Rough figures, taken from calculations and perturbed at random

[approximate DFT-HSE06] ferroelectric orthorhombic hafnium oxide, In dopant on a Hf site (In_Hf): E(0/−) - E_VBM = 0.29 eV
[approximate DFT-HSE06] wurtzite gallium nitride, F–Ca defect pair (F_i–Ca_Ga) (remark: Ca_Ga–F_i(+1) can rearrange into a lower defect; Ca_Ga–F_i(0) can rearrange into a lower defect; Ca_Ga–F_i can rearrange into a lower defect): E(+/0) - E_VBM = 0.86 eV
[approximate DFT-r2SCAN] ZrN (Fm-3m), Re migration by the vacancy mechanism, rock-salt, on Zr's site, paired with a vacancy of Zr (remark: The lowest form has the vacancy as far from the guest as the definition allows, so they may repel, and be kept together only by the definition): migration barrier in all three dimensions = 3.6 eV
[approximate DFT-HSE06] diamond cubic Si (Fd-3m), Ga on Si's site next to interstitial Na: E_bind for Fermi energy at mid-gap (positive if bound) = 0.8 eV